Within ML-HSE06, a-Si21.9Ta9.8O68.3 (remark: a learned potential made the glass) is found to have a predicted band gap (tail states included) of 5.31 eV. A Fe atom occupying an Ag lattice site in AgCuIn2S4 (space group I-42m, tetragonal) was studied in ML-r2SCAN with HSE06 band edges (remark: further charges may be stable), where its ε(+/0) − E_v equals 1.01 eV. Within ML-r2SCAN+rVV10 with HSE06 band edges, In on the As site in Be3In2As4 (space group Pnnm, orthorhombic) (remark: further charges may be stable) is found to have an ε(+/0) − E_v of 0.19 eV. Within ML-r2SCAN, a (112)-oriented Sc8NiGa2 surface (space group C2/m, monoclinic) is found to have a workfunction of 3.61 eV. NiRh2Zn (space group Fm-3m, cubic) was studied in ML-r2SCAN, where its predicted VBM–CBM gap equals 0.00 eV. Within ML-r2SCAN+rVV10, amorphous Ge27In23As7Te43 (remark: a learned potential made the glass) is found to have a modulus of elasticity in tension of 32.0 GPa. Within ML-r2SCAN, a film of Ba3Ti on a-SiO2 (remark: a learned potential made the glass) is found to have a work of separation W_sep without relaxation of 3.00 J/m^2. a (010)-oriented TlNb2PS10 surface (space group C2/c, monoclinic) (from the bulk band edges) was studied in ML-r2SCAN+rVV10, where its E_vac − E_VBM equals 5.47 eV. Within ML-r2SCAN+rVV10, BaPbSn2Se4 (space group P2/m, monoclinic) is found to have a predicted VBM–CBM gap of 0.35 eV. Ag(111) on KBr(001) (rock salt structure) was studied in ML-r2SCAN+rVV10 with HSE06 band edges, where its Φ_Bn equals 2.42 eV. SrCo2As2 (space group I4/mmm) was studied in ML-r2SCAN (remark: without LO-TO splitting), where its highest-frequency Γ mode without LO–TO splitting equals 269 cm-1. Within ML-r2SCAN+rVV10, Cd(0001) on a W-terminated WC(0001) substrate (remark: this method failed a lab check) is found to have an ideal work of separation of 2.54 J/m^2.